Machine-learning estimates, not calculations

crystal; theory; remark; work of separation [J/m2]
tetragonal Sn(101) on a tetragonal Ba2ZrO4(110) substrate; surrogate r2SCAN+rVV10; this method failed a lab check: work of separation; 0.77
hexagonal Sc5Si3(0001) on an orthorhombic Ag2BaSnS4(010) substrate; surrogate r2SCAN+rVV10; this method failed a lab check: work of separation; 2.35
tetragonal Ni2B(110) on an orthorhombic HfTe5(010) substrate; surrogate r2SCAN+rVV10; -; 1.79
rhombohedral Ba2NF(0001) on a tetragonal SnO2(100) substrate; surrogate r2SCAN+rVV10; -; 1.29